A fitted model's guesses for real and hypothetical materials:

With ML-HSE06 with spin–orbit coupling, we obtain for In0.1875Al0.75Ga0.0625As/In0.1875Al0.1875Ga0.625As on In0.25Al0.75Sb(001) (remark: this method failed a lab check) a VBO (In0.1875Al0.75Ga0.0625As relative to In0.1875Al0.1875Ga0.625As) of -0.3 eV. With ML-HSE06 with spin–orbit coupling, we obtain for the InAs1−xPx (x = 0.5625)–In0.625Al0.3125Ga0.0625As heterointerface on a (110) InP substrate (remark: this method failed a lab check) a VBO (InAs0.4375P0.5625 relative to In0.625Al0.3125Ga0.0625As) of 0.0 eV. With ML-HSE06 with spin–orbit coupling, we obtain for the Mg0.0625Cd0.125Zn0.8125O–AlxGa1−xN (x = 0.625) heterointerface on a (0001) ZnO substrate (remark: this method failed a lab check) a VBO (Mg0.0625Cd0.125Zn0.8125O relative to Al0.625Ga0.375N) of 0.4 eV. With ML-HSE06 with spin–orbit coupling, we obtain for the In0.125Al0.6875Ga0.1875P–Ge heterointerface on a (001) AlP substrate (remark: this method failed a lab check) a VBO (In0.125Al0.6875Ga0.1875P relative to Ge) of -1.7 eV. Calculations on the Al0.5625Ga0.4375As0.0625Sb0.9375–AlAs1−xSbx (x = 0.9375) heterointerface on a (110) InP substrate with ML-HSE06 with spin–orbit coupling (remark: this method failed a lab check) yield a VBO (Al0.5625Ga0.4375As0.0625Sb0.9375 relative to AlAs0.0625Sb0.9375) of 0.2 eV. With ML-HSE06 with spin–orbit coupling, we obtain for the ZnxCd1−xSe (x = 0.6875)–In0.25Ga0.75P0.5Sb0.5 heterointerface on a (110) ZnSe0.8125Te0.1875 substrate (remark: this method failed a lab check) a VBO (Zn0.6875Cd0.3125Se relative to In0.25Ga0.75P0.5Sb0.5) of -1.3 eV. Calculations on Ge/Al0.4375Ga0.5625As on GaAs0.75P0.25(001) with ML-HSE06 with spin–orbit coupling (remark: this method failed a lab check) yield a VBO (Ge relative to Al0.4375Ga0.5625As) of 0.9 eV. Calculations on the GaAs–In0.5625Ga0.4375As0.4375P0.5625 heterointerface on a (001) GaAs substrate with ML-HSE06 with spin–orbit coupling (remark: this method failed a lab check) yield a VBO (GaAs relative to In0.5625Ga0.4375As0.4375P0.5625) of 0.1 eV. Calculations on the Si1−xGex (x = 0.375)–HgxZn1−xSe (x = 0.3125) heterointerface on a (001) Si0.75Ge0.25 substrate with ML-HSE06 with spin–orbit coupling (remark: this method failed a lab check) yield a VBO (Si0.625Ge0.375 relative to Hg0.3125Zn0.6875Se) of 0.4 eV. Calculations on the Zn0.5625Cd0.0625Mg0.375S0.125Te0.875–InxGa1−xAs (x = 0.5) heterointerface on a (001) InP substrate with ML-HSE06 with spin–orbit coupling (remark: this method failed a lab check) yield a VBO (Zn0.5625Cd0.0625Mg0.375S0.125Te0.875 relative to In0.5Ga0.5As) of -0.2 eV. With ML-HSE06 with spin–orbit coupling, we obtain for the InAs–InxAl1−xAs (x = 0.0625) heterointerface on a (001) GaSb substrate (remark: this method failed a lab check) a VBO (InAs relative to In0.0625Al0.9375As) of 0.2 eV. Calculations on the ZnSe1−xTex (x = 0.3125)–In0.4375Ga0.5625As0.8125P0.1875 heterointerface on a (001) GaAs substrate with ML-HSE06 with spin–orbit coupling (remark: this method failed a lab check) yield a VBO (ZnSe0.6875Te0.3125 relative to In0.4375Ga0.5625As0.8125P0.1875) of -0.4 eV. Calculations on the GaAs–ZnS1−xTex (x = 0.5625) heterointerface on a (110) GaAs substrate with ML-HSE06 with spin–orbit coupling (remark: this method failed a lab check) yield a VBO (GaAs relative to ZnS0.4375Te0.5625) of 0.3 eV. With ML-HSE06 with spin–orbit coupling, we obtain for the In0.4375Al0.5Ga0.0625As–GaAs1−xPx (x = 0.4375) heterointerface on a (001) GaSb substrate (remark: this method failed a lab check) a VBO (In0.4375Al0.5Ga0.0625As relative to GaAs0.5625P0.4375) of -0.3 eV. Calculations on the In0.0625Al0.75Ga0.1875Sb–GaSb heterointerface on a (001) InAs substrate with ML-HSE06 with spin–orbit coupling (remark: this method failed a lab check) yield a VBO (In0.0625Al0.75Ga0.1875Sb relative to GaSb) of -0.3 eV. Calculations on GaAs/Al0.3125Ga0.6875P on GaAs(001) with ML-HSE06 with spin–orbit coupling (remark: this method failed a lab check) yield a VBO (GaAs relative to Al0.3125Ga0.6875P) of 0.5 eV. With ML-HSE06 with spin–orbit coupling, we obtain for the Si1−xSnx (x = 0.0625)–Si1−xGex (x = 0.59375) heterointerface on a (001) GaAs substrate (remark: this method failed a lab check) a VBO (Si0.9375Sn0.0625 relative to Si0.40625Ge0.59375) of -0.2 eV. Calculations on GaAs/Al0.375Ga0.625As0.1875Sb0.8125 on InP(001) with ML-HSE06 with spin–orbit coupling (remark: this method failed a lab check) yield a VBO (GaAs relative to Al0.375Ga0.625As0.1875Sb0.8125) of -0.4 eV. With ML-HSE06 with spin–orbit coupling, we obtain for the In0.1875Ga0.8125As0.6875Sb0.3125–GaAs1−xSbx (x = 0.375) heterointerface on a (001) Al0.5Ga0.5P substrate (remark: this method failed a lab check) a VBO (In0.1875Ga0.8125As0.6875Sb0.3125 relative to GaAs0.625Sb0.375) of 0.0 eV. With ML-HSE06 with spin–orbit coupling, we obtain for the In0.1875Al0.125Ga0.6875As–MgS1−xSex (x = 0.75) heterointerface on a (001) InP substrate (remark: this method failed a lab check) a VBO (In0.1875Al0.125Ga0.6875As relative to MgS0.25Se0.75) of 2.0 eV. Calculations on the In0.5625Al0.0625Ga0.375P–In0.3125Ga0.6875As0.4375Sb0.5625 heterointerface on a (001) In0.535Al0.465As substrate with ML-HSE06 with spin–orbit coupling (remark: this method failed a lab check) yield a VBO (In0.5625Al0.0625Ga0.375P relative to In0.3125Ga0.6875As0.4375Sb0.5625) of -0.9 eV. With ML-HSE06 with spin–orbit coupling, we obtain for the Al0.5Ga0.5As0.0625P0.9375–Al0.0625Ga0.9375As0.75Sb0.25 heterointerface on a (001) InP substrate (remark: this method failed a lab check) a VBO (Al0.5Ga0.5As0.0625P0.9375 relative to Al0.0625Ga0.9375As0.75Sb0.25) of -0.6 eV. With ML-HSE06 with spin–orbit coupling, we obtain for the InxGa1−xP (x = 0.25)–AlxGa1−xSb (x = 0.1875) heterointerface on a (001) InAs0.625Sb0.375 substrate (remark: this method failed a lab check) a VBO (In0.25Ga0.75P relative to Al0.1875Ga0.8125Sb) of -0.3 eV. Calculations on In0.4375Ga0.5625P/In0.25Al0.75As on GaAs0.5P0.5(110) with ML-HSE06 with spin–orbit coupling (remark: this method failed a lab check) yield a VBO (In0.4375Ga0.5625P relative to In0.25Al0.75As) of -0.2 eV.